Output of a DFT surrogate (not calculations)

ML-r²SCAN+rVV10 gives a cubic cadmium oxide (100)/orthorhombic Bi2Al4O9 (010) junction (remark: this method failed a lab check) an ideal work of separation (W_sep) of 0.4 J m⁻².
ML-r²SCAN+rVV10 predicts that a cubic barium fluoride (110)/RbPrS2 (10-14) (R-3m) junction (remark: this method failed a lab check) has an ideal work of separation (W_sep) of 0.6 J m⁻².